Machine-learning estimates, not calculations

Calculations on orthorhombic Si₂N₂O(110) deposited on pyroxene-type BiGaO₃(100) with ML-estimated r²SCAN+rVV10 yield a work of separation of 2.49 J/m².
Calculations on fcc Pt(110) deposited on tetragonal CuInS₂(101) with ML-estimated r²SCAN+rVV10 (remark: this method failed a lab check: work of separation) yield a work of separation of 2.25 J/m².
Calculations on Pm-3m BaSnO3(100) on Pm-3m CsBr(110) with ML-estimated r²SCAN+rVV10 yield a work of separation of 0.7 J/m².
With ML-estimated r²SCAN+rVV10, we obtain for cubic V₃Sb(111) deposited on cubic HfRu(111) a work of separation of 4.61 J/m².